{"formula": "amorphous Mo48Si29Hf23", "xc": "ML-r2SCAN meta-GGA", "remark": "a learned potential made the glass", "formation energy [eV/atom]": -0.22}
{"formula": "monoclinic Ca2AlGa2Pt", "sg": "Cm", "case": "neutral Al vacancy, Al-rich", "xc": "ML-r2SCAN meta-GGA", "formation energy [eV]": 1.95}
{"formula": "cubic Ag (100) on top of monoclinic AlGa3N4 (010) [wurtzite (11-20)]", "xc": "ML-r2SCAN+rVV10 with HSE06 band edges", "remark": "this method failed a lab check", "electron barrier [eV]": 1.55}
{"formula": "orthorhombic SrLaInO4", "sg": "Pmc21", "xc": "ML-r2SCAN meta-GGA", "remark": "without LO-TO splitting", "highest zone-center phonon frequency [cm⁻¹]": 614}